# Surrogate-model predictions (not simulated directly)

Q: What does ML-r²SCAN+U give for CuMgNiCl6 (P4_2nm, No. 102)?
A: The distance to the next valence band of its spin is 0.01 eV.

Task: estimate the ML-r2SCAN meta-GGA result for Zn2CuWO6 (I4/mmm, No. 139).
Answer: distance to the next valence band of its spin 0.30 eV

Task: estimate the ML-r²SCAN+rVV10 result for RbAgCuBr6 (Cm, No. 8).
Answer: distance to the next valence band of its spin 0.15 eV

Q: What does ML-r²SCAN+U give for K2UPtO6 (I4/mmm, No. 139)?
A: The distance to the next valence band of its spin is 0.09 eV.